# ML estimates for materials that may not exist (not calculations)

With ML-r²SCAN, we obtain for Th3Zr3Ti2O16 [#215] a m_h* of 2.91 m_0. With ML-r²SCAN, we obtain for the (310) face of NaBaLiSiTe4 [#82] a surface energy per unit area of 0.33 J m⁻². With ML-r²SCAN, we obtain for amorphous SiO2/HfO2 with a mixed-oxide dipole layer (75% La, 25% Ba) (remark: a learned potential made the glass; this method failed a lab check; the HfO2 is largely crystalline) a ΔVt of -0.889 V. With ML-HSE06, we obtain for Ce3NdGa4O12 [#6] a heat of formation of -2.84 eV/atom. Calculations on a V2AlC (0001) contact on AlGaN2 (100) [wurtzite (11-20)] with ML-r²SCAN+rVV10 with HSE06 band edges (remark: this method failed a lab check) yield an electron Schottky barrier of 1.47 eV. With ML-HSE06, we obtain for an indium antisite on the selenium site in CdIn4P4Se [#160] (remark: further charges may be stable) a (0/1+) donor level above the valence band of 0.93 eV. Calculations on MgSi10N10 [#160] (temperature: 300) with ML-r²SCAN yield an average lattice thermal conductivity κ_L at 300 K without isotope scattering (Boltzmann transport equation, r2SCAN) of 86 W/mK. Calculations on a MgCu2 contact on c-BN (001) with ML-r²SCAN with HSE06 band edges (remark: this method failed a lab check) yield an electron Schottky barrier of 3.38 eV.